Machine-learning estimates, not calculations

ML-predicted HSE predicts that a C dopant on a Ga site next to a Cl interstitial in gallium arsenide (GaAs) has a complex binding energy for C_{Ga}^{•} + Cl_{i}^{×} ⇌ (C_{Ga}–Cl_{i})^{•} (positive if bound) of 0.89 eV.
ML-estimated HSE predicts that a missing Zn atom next to a F interstitial in zinc oxide (ZnO) has a complex binding energy for v_{Zn}^{•} + F_{i}^{×} ⇌ (v_{Zn}–F_{i})^{•} (positive if bound) of 2.07 eV.